Values estimated by a neural network for materials that may not exist (not calculations)

ML-r²SCAN + spin-orbit coupling run on ScF₃ in P4/nmm finished: r2SCAN gap with the coupling = 7.03 eV
ML-r²SCAN shifted to the HSE06 gap run on CdAg6F8 in R-3 finished: direct absorption at 589 nm = 0.1 per μm